Neural-network predictions for known or invented materials

At the ML-r²SCAN level, cobalt digermanide(010) (Pnnm, orthorhombic) shows a F adsorption energy (r2SCAN) of -0.7 eV.

According to ML-r²SCAN, Hf11Ge8(010) (Pnma, orthorhombic) has a Cl adsorption energy (r2SCAN) of -2.8 eV.

According to ML-RPBE, La4RuPd(22-1) (C2/c, monoclinic) has a RPBE adsorption energy of H of -0.7 eV.

At the ML model of the study of adsorption in HSE06+D4 (starting from r²SCAN's structures) level, SrZr3(111) (Pm-3m, cubic) shows a hydrogen adsorption energy E_ads at the HSE06-D4 level of -1.2 eV.

At the ML-RPBE level, MgPt2Si2(001) (P2_1/m, monoclinic) shows a RPBE adsorption energy of H of -0.2 eV.

According to ML-r²SCAN, Ca2Hf4InSn10Rh5(010) (Cmc2_1, orthorhombic) has a r2SCAN Ead(NH3) of -1.0 eV.

At the ML-RPBE level, Co5GaSb2(10-10) (P6_3mc, hexagonal) shows a RPBE adsorption energy of H of -0.4 eV.

According to an ML model of the study of adsorption in HSE06 (starting from r²SCAN's structures), the (10-10) surface of NbSn (P63/mmc) has a DFT-HSE06 adsorption energy of atomic oxygen of -1.9 eV.

According to an ML model of the study of adsorption in HSE06 (starting from r²SCAN's structures), the (01-2) surface of C24H26N8 (P-1) has a DFT-HSE06 adsorption energy of atomic fluorine of 0.8 eV.

At the ML-r²SCAN level, Cu5S8(331) (F-43m, cubic) shows a H adsorption energy (r2SCAN) of -0.5 eV.

According to ML-RPBE, the (0001) surface of Mn2BeAlIr (P63/mmc) has a ΔE_CO* (RPBE) of -1.4 eV.

At the ML-RPBE level, Cu7Ag(100) (C2/m, monoclinic) shows a RPBE adsorption energy of O of 0.8 eV.

At the ML model of the study of adsorption in HSE06 (starting from r²SCAN's structures) level, Ca3Tc3Zn4(10-11) (R3m, rhombohedral) shows a H2O adsorption energy (HSE06) of -0.8 eV.

According to ML-r²SCAN, CuPd5(010) (Cmmm, orthorhombic) has a r2SCAN Ead(OH) of 0.5 eV.

According to ML-RPBE, La8As4Se3S(01-12) (R-3m, rhombohedral) has a RPBE adsorption energy of H of 0.2 eV.

According to ML-RPBE, BaCa2Sn4(001) (Immm, orthorhombic) has a RPBE adsorption energy of H of 0.1 eV.

At the ML-RPBE level, La3ZrTaZn(100) (Pmma, orthorhombic) shows a RPBE adsorption energy of N of -2.3 eV.

According to ML-RPBE, the (210) surface of Ce2Mo2O7 (Fd-3m) has a RPBE adsorption energy of O of -0.8 eV.

According to an ML model of the study of adsorption in HSE06+D4 (starting from r²SCAN's structures), the (112) surface of YRh3Sb (I4mm) has an oxygen adsorption energy E_ads at the HSE06-D4 level of -0.4 eV.

According to ML-RPBE, the (112) surface of Ni2CuRu (I4/mmm) has a RPBE adsorption energy of H of -0.5 eV.

According to ML-RPBE, the (30-31) surface of YIn4SnAu3 (P-62m) has a ΔE_CH3* (RPBE) of 0.7 eV.

At the ML-r²SCAN level, the (100) surface of Mg8Zn4Cd (I4/mmm) shows a r2SCAN Ead(CO) of -0.6 eV.

According to ML-RPBE, ordered Zr0.5Hf0.5Mo2(110) (F-43m, cubic) has a RPBE adsorption energy of H of -0.8 eV.

At the ML-RPBE level, LiIn4Co2NiGe(121) (I-4, tetragonal) shows a ΔE_CO* (RPBE) of -1.8 eV.